- Y₅AuAl₂ in I4/mcm, #140: ML-r2SCAN meta-GGA intensity reflection coefficient at 450 nm 41.6 %